| Compound | Space group | Method | Valence-band spin-splitting coefficient α [eV Å] |
|---|---|---|---|
| C38H30Cl2O2P2Mo | P-1 | ML-r²SCAN+SOC | 0.000 |
| RbK2InBr4 | P2/m | ML-r²SCAN+SOC | 0.000 |
| Fe3H32C21S2O6 | R-3m | ML-r²SCAN+SOC | 0.000 |
| Sc(SeH)Se | Pmn21 | ML-r²SCAN+SOC | 0.105 |
| In2BrF | P21/m | ML-r²SCAN+SOC | 0.000 |
| Ba2LiMg2Sb3O12 | P-1 | ML-r²SCAN+SOC | 0.000 |
| Ca2Ni4P3N9 | P2/c | ML-r²SCAN+SOC | 0.000 |
| RbNa2SnF8 | P2/m | ML-r²SCAN+SOC | 0.000 |